Estimates, from a fitted model

# ML-estimated Debye temperature Θ_D [kelvin]; ML-estimated volume per atom [Å³]; ML-estimated Young's modulus [GPa]
MgCu2As2 is 270 16.66 77
NdCuW2O8 is 330 13.22 103
W0.44Ga0.56B4.2 [P63/mmc] is 710 8.29 372
Ag0.62Pd0.38Te2 is 180 26.2 52
HfRh2 is 300 15.79 239
K2B8O13 is 460 11.49 60
Y0.8N3.2S6.91 is 220 22.6 22.2
Pb0.68Sn0.32Se0.4Te0.6 is 180 31.0 63
Se4SnSrTl2 [Ama2] is 150 29.2 34.8
C6H11NHf is 270 9.60 15.7
NdPt2O4 is 340 12.80 165
LaOs4Si12 is 490 15.00 268
LuTlAg4Sn3Rh3 is 210 18.64 107
Tm2MnCuO6 is 420 10.89 193
H6OsN4 is 300 9.13 36.3
HfAlZn2 is 370 16.37 178
Mo0.61Ta0.39Se2 is 220 20.7 74
Mn2.15B2Ir4.89Rh0.11 is 300 12.33 270
ScYbGe is 280 22.8 107
Sr2Mn2CoAs2O2 is 260 17.20 108
EuTe0.96O0.04 is 190 35.0 58
LaIrIn is 200 23.1 93
NdAg0.97Gd1.6Bi0.4 [P4/nmm] is 170 28.4 57
MnSi2 is 730 12.21 291